Estimates for ideal, clean interfaces

Q: What does ML-r2SCAN+rVV10 give for a film of Co2Si(001) on NbP(103)?
A: The work of separation is 3.31 J/m².

Q: What does ML-r2SCAN+rVV10 give for P63/mcm Zr5Si3(10-10) on Pnma SrSnO3(001) (remark: this method failed a lab check: work of separation)?
A: The work of separation is 3.62 J/m².

Task: estimate the ML-r2SCAN+rVV10 result for a film of Ta2C(01-11) on TiSb2(112).
Answer: work of separation 2.8 J/m²

Q: What does ML-r2SCAN+rVV10 give for a film of LaBi(100) on Mo3Si(100)?
A: The work of separation is 2.47 J/m².

Task: estimate the ML-r2SCAN+rVV10 result for R-3m RbLaSe2(11-20) on C2/m As2Te3(001).
Answer: work of separation 0.44 J/m²

Q: What does ML-r2SCAN+rVV10 give for a film of SrCu2O2(100) on MgO2H2(0001)?
A: The work of separation is 0.62 J/m².

Task: estimate the ML-r2SCAN+rVV10 result for Ibam Ba2ZnBi2(010) on C2221 Y3TaO7(010).
Answer: work of separation 0.78 J/m²

Q: What does ML-r2SCAN+rVV10 give for a film of BaAg5(10-10) on Hf3Si2(100)?
A: The work of separation is 2.65 J/m².